Estimates, from a fitted model

Columns: ML-estimated static dielectric constant; ML-estimated volume per atom [Å³ per atom]; ML-estimated coefficient of thermal conductivity [W/(cm K)]
ZnMgSr2Si3O10, 8.1 13.04 0.0197
HfS2O6, 9.5 14.80 0.0346
MnTa2Li2O8, 23.2 10.50 0.0212
AgYO2, 9.8 16.37 0.067
AlNbBa2O6, 22.2 12.74 0.0394
GdSBrO4, 8.1 16.76 0.0221
HfMnF6, 5.7 16.82 0.0246
ZrRb5H9, 8.3 19.93 0.0166
Ca0.6Sr0.4MnO3, 36.9 10.74 0.0249
Ca2GePbSe2O9, 12.7 14.68 0.0128
NaInH2CO5, 8.2 10.69 0.0181
Li6Ti2O7, 12.7 9.47 0.0339
Ca5Ta3NbO15, 33.4 12.59 0.0153
CoBa2Se3, 12.9 29.5 0.0094
Sm0.1Er0.9H3, 17.1 9.50 0.0402
TaZrHoO6 [No. 60], 23.0 12.43 0.0253
Ca0.96Sr0.04MnO3, 40.3 10.43 0.0315
AgPCrO2, 14.8 12.79 0.0211
MnNa2S2O8, 7.2 12.40 0.0184
Al0.1Sb1.9S3, 71 24.4 0.0100
K0.75Rb2.25NbAs2O9, 11.2 17.21 0.0133
TaPtTbS6, 18.3 20.4 0.054
Li6.79Hf0.21N2I, 10.8 14.08 0.0210
HFeMnO4, 18.5 9.25 0.0492
Na0.02K0.98MnF3, 8.3 14.68 0.0295
Zr3O3N2, 20.0 12.62 0.074
Re2CaO8, 5.9 16.53 0.0247
Ba2Dy0.8Eu0.2NbCe0.018O6.04 [No. 87], 40.9 15.12 0.0239
NbZrDyO6, 25.0 12.36 0.0231
CoV2Mg2Ce2O12, 13.1 12.45 0.0240
SC2, 4.07 17.11 0.130
Tm2CaO4, 19.9 13.55 0.0230